# ML estimates for possibly hypothetical materials

## Sr0.5Pb0.5SnO3/K0.5Na0.5TaO3 heterojunction grown on KTaO3(001)
an ML model of a dielectric-dependent hybrid+SOC results
remark: this method failed a lab check
conduction band offset Ec(second layer) − Ec(first layer): -0.19 eV

## SrSnO3/SrZrO3 heterojunction grown on BiScO3(001)
an ML model of a dielectric-dependent hybrid+SOC results
remark: this method failed a lab check
conduction band offset Ec(second layer) − Ec(first layer): 1.70 eV

## Ba0.5Ca0.5TiO3/SrSnO3 heterojunction grown on Ba0.5Ca0.5TiO3(001)
an ML model of a dielectric-dependent hybrid+SOC results
remark: this method failed a lab check
conduction band offset Ec(second layer) − Ec(first layer): 0.33 eV

## La0.5Y0.5InO3/PbTiO3 heterojunction grown on Ba0.5Pb0.5SnO3(001)
an ML model of a dielectric-dependent hybrid+SOC results
remark: this method failed a lab check
conduction band offset Ec(second layer) − Ec(first layer): -1.41 eV

## LaGa0.75In0.25O3/K0.5Ag0.5NbO3 on SrTiO3(001)
an ML model of a dielectric-dependent hybrid+SOC results
remark: this method failed a lab check
conduction band offset Ec(second layer) − Ec(first layer): -2.57 eV

## PbHfO3/BaZrO3 heterojunction grown on BaSnO3(001)
an ML model of a dielectric-dependent hybrid+SOC results
remark: this method failed a lab check
conduction band offset Ec(second layer) − Ec(first layer): 0.87 eV

## SrZrO3/PbZr0.75Sn0.25O3 on Ba0.5Sr0.5Zr0.5Ti0.5O3(001)
an ML model of a dielectric-dependent hybrid+SOC results
remark: this method failed a lab check
conduction band offset Ec(second layer) − Ec(first layer): -1.42 eV

## Sr0.5Ca0.5ZrO3/SrHfO3 heterojunction grown on NaNbO3(001)
an ML model of a dielectric-dependent hybrid+SOC results
remark: this method failed a lab check
conduction band offset Ec(second layer) − Ec(first layer): 0.32 eV

## LaAl0.25Lu0.75O3/NaTa0.5Sb0.5O3 heterojunction grown on KNb0.5Sb0.5O3(001)
an ML model of a dielectric-dependent hybrid+SOC results
remark: this method failed a lab check
conduction band offset Ec(second layer) − Ec(first layer): -2.38 eV

## BaTiO3/La0.5Bi0.5In0.5Y0.5O3 heterojunction grown on BiLuO3(001)
an ML model of a dielectric-dependent hybrid+SOC results
remark: this method failed a lab check
conduction band offset Ec(second layer) − Ec(first layer): 1.50 eV

## β-Al0.5In0.25Ga1.25O3/β-Al0.5Ga1.5O3 on β-In2O3(010)
an ML model of a dielectric-dependent hybrid+SOC results
remark: this method failed a lab check
conduction band offset Ec(second layer) − Ec(first layer): 0.11 eV

## β-Al0.75In0.25GaO3/β-Al1.25Ga0.75O3 on β-Al0.5Ga1.5O3(010)
an ML model of a dielectric-dependent hybrid+SOC results
remark: this method failed a lab check
conduction band offset Ec(second layer) − Ec(first layer): 0.84 eV

## β-(Al0.375Ga0.625)2O3/β-(In0.125Ga0.875)2O3 heterojunction grown on β-Al1.25Ga0.75O3(010)
an ML model of a dielectric-dependent hybrid+SOC results
remark: this method failed a lab check
conduction band offset Ec(second layer) − Ec(first layer): -1.14 eV

## β-Al1.25Ga0.75O3/β-Al1.25In0.5Ga0.25O3 on β-Al0.75Ga1.25O3(−201)
an ML model of a dielectric-dependent hybrid+SOC results
remark: this method failed a lab check
conduction band offset Ec(second layer) − Ec(first layer): -0.54 eV

## AgTa0.75Nb0.25O3/K0.5Ag0.5TaO3 heterojunction grown on SrTiO3(001)
an ML model of a dielectric-dependent hybrid+SOC results
remark: this method failed a lab check
conduction band offset Ec(second layer) − Ec(first layer): 0.21 eV

## β-AlGaO3/β-Al0.25In0.25Ga1.5O3 on β-AlGaO3(001)
an ML model of a dielectric-dependent hybrid+SOC results
remark: this method failed a lab check
conduction band offset Ec(second layer) − Ec(first layer): -1.04 eV